Neural-network predictions for known or invented materials (not simulated directly)

Ce6Au2Zr (space group #14) was studied in ML-r²SCAN, where its predicted SOC-corrected band gap equals 0.00 eV.
Within ML-r2SCAN+U, SnUF6 (space group #132) is found to have a predicted SOC-corrected band gap of 1.90 eV.
InVWO6 (space group #4) was studied in ML-r2SCAN+U, where its predicted SOC-corrected band gap equals 1.09 eV.
Within ML-r2SCAN+rVV10, VTe (space group Cmc21) is found to have a predicted SOC-corrected band gap of 0.17 eV.
Within ML-HSE, Cs2PtSe2 (space group #71) is found to have a predicted SOC-corrected band gap of 2.00 eV.
BaHf(AsO4)2 (space group #147) was studied in ML-r²SCAN, where its predicted SOC-corrected band gap equals 4.89 eV.
Within ML-r²SCAN, SrTiRu (space group #129) is found to have a predicted SOC-corrected band gap of 0.00 eV.
Ba3In2Sn4 (space group #12) was studied in ML-HSE, where its predicted SOC-corrected band gap equals 0.00 eV.
Mn3Ni2Cu2Sb4 (space group P-3m1) was studied in ML-r²SCAN, where its predicted SOC-corrected band gap equals 0.00 eV.
Within ML-r2SCAN+rVV10, La6Te16Pb15S8 (space group #164) is found to have a predicted SOC-corrected band gap of 0.50 eV.
Within ML-r²SCAN, Cu6Mo (space group #166) is found to have a predicted SOC-corrected band gap of 0.00 eV.
Within ML-r²SCAN, Ba2InIrNb6 (space group #225) is found to have a predicted SOC-corrected band gap of 0.00 eV.
Within ML-HSE, Li9Ag3Sb2F6 (space group #166) is found to have a predicted SOC-corrected band gap of 0.78 eV.
Within ML-HSE, K2Cu3O6 (space group #63) is found to have a predicted SOC-corrected band gap of 1.94 eV.
SrCaNiH4 (space group P213) was studied in ML-HSE, where its predicted SOC-corrected band gap equals 2.71 eV.
Within ML-r²SCAN, Na3Au2 (space group #136) is found to have a predicted SOC-corrected band gap of 0.01 eV.
Within ML-r²SCAN, La2HfGaAg4As2 (space group #44) is found to have a predicted SOC-corrected band gap of 0.00 eV.
Within ML-r²SCAN, NdNi2Sb2 (space group #129) (remark: 4f levels left out) is found to have a predicted SOC-corrected band gap of 0.00 eV.
Within ML-r2SCAN+rVV10, La2AuAs2 (space group #12) is found to have a predicted SOC-corrected band gap of 0.00 eV.
Within ML-HSE, C15H15P5Se4 (space group P-1) is found to have a predicted SOC-corrected band gap of 2.64 eV.
Hf8V4PdRh3 (space group #26) was studied in ML-r²SCAN, where its predicted SOC-corrected band gap equals 0.00 eV.
Ge2IrO6 (space group #15) was studied in ML-r2SCAN+rVV10, where its predicted SOC-corrected band gap equals 0.05 eV.
Within ML-r²SCAN, CaPt2Al3 (space group C2/m) is found to have a predicted SOC-corrected band gap of 0.00 eV.
Within ML-HSE, AgH19C19S2N4O2 (space group #15) is found to have a predicted SOC-corrected band gap of 3.32 eV.
Ni19H24Br4O3 (space group #1) was studied in ML-HSE, where its predicted SOC-corrected band gap equals 1.63 eV.
SrPtGe2 (space group #71) was studied in ML-r²SCAN, where its predicted SOC-corrected band gap equals 0.00 eV.
LaY35Mo6O72 (space group #1) was studied in ML-HSE, where its predicted SOC-corrected band gap equals 3.67 eV.
Within ML-HSE, Mg2ZnBi2 (space group #136) is found to have a predicted SOC-corrected band gap of 0.00 eV.
La6Bi3Sb2Te (space group C2/m) was studied in ML-r2SCAN+rVV10, where its predicted SOC-corrected band gap equals 0.00 eV.
Within ML-r²SCAN, Ba6MgCu2Sn12Pd9 (space group #166) is found to have a predicted SOC-corrected band gap of 0.00 eV.
C21H16O (space group #2) was studied in ML-HSE, where its predicted SOC-corrected band gap equals 3.20 eV.
Within ML-r2SCAN+rVV10, Y4TaSb3 (space group #221) is found to have a predicted SOC-corrected band gap of 0.00 eV.